Values estimated by a neural network for possibly hypothetical materials (not simulated directly):

Crystal, Space group, Method, Remark, Predicted bandgap energy [eV]
CsGaIn₂Te₃Th₃, Cm, ML-HSE06, -, 0.0
Al2CTe, I-42d, ML-HSE06 with spin-orbit coupling, -, 1.3
F₆NiRb₄, R3̄c, ML-HSE06, -, 6.2
AgMgSe₃Tl, R3̄m, ML-HSE06, -, 0.0
BaO₈ThV₂, P3̄m1, ML-HSE06, -, 5.1
SmN, Fm-3m, ML-HSE06, 4f levels left out, 0.6
NiO₅Sn₂, Cmcm, ML-HSE06, -, 2.4
InO₃Sb, Pccn, ML-DD-r2SCANH with spin-orbit coupling, -, 3.6
Ge14H10ZnO6, P2/c, ML-HSE06, -, 1.8
Cu₂F₁₀GaIn, C2/c, ML-HSE06, -, 4.9
CuO₂TlZn₂, Fd3̄m, ML-HSE06, -, 1.4
As₄S₂₂SiTi₇, C2/m, ML-DD-r2SCANH with spin-orbit coupling, -, 1.3